Every entry in this file is a machine-learned estimate of what the listed functional would return, not a calculated or measured result. Some random noise has been added.

In the case of Hf at a site normally held by Ge with a single F interstitial as its nearest neighbour in germanium, the neutral-pair binding energy from ML-HSE06 is about 2.3 eV.
What does ML-r2SCAN+rVV10 give for the relaxed work of separation (cost per unit area of detaching the film, with the impurity on the more favourable face) of the Sb(0001)/Sc2O3(110) (bixbyite structure) interface with Cl at an areal density of 2.9 nm^-2 (remark: this method failed a lab check: a work of adhesion's change between two substrates)? 0.58 J/m².
Property: segregation energy (minimum dopant energy over interface sites minus its energy within the semiconductor); system: the amorphous Al0.6Hf0.4O1.7/SiGe(001) heterointerface hosting C substituting for Si (remark: an idealized interface; a learned potential made the glass); ML-r2SCAN value: -1.0 eV.
System: one C atom in an interstitial position at the boundary between Si(001) and a film of Ga (remark: an idealized interface); functional: ML-r2SCAN; interface segregation energy: -1.9 eV.
ML-HSE06 | α-quartz SiO2 with one Re atom in place of a host Si atom sitting right next to an extra Al atom between lattice sites (remark: all defects neutral) | pair binding energy | 5.8 eV
Applied to an interstitial Ru atom next to a single S interstitial in InP, ML-HSE06 gives the pair binding energy (energy of the isolated neutral defects minus that of the neutral pair) as 1.4 eV.
Method: ML-HSE06; property: attachment energy (one extra neutral interstitial joining a neutral cluster, positive if bound); structure: a single Se2V defect in silicon after capturing an interstitial Hf atom; value: 2.8 eV.
In the ML-r2SCAN description of the N interstitial at the interface of YCu5 on Si(001) (remark: an idealized interface), the dopant segregation energy (positive if the dopant prefers the semiconductor interior to every interface site) is -2.6 eV.
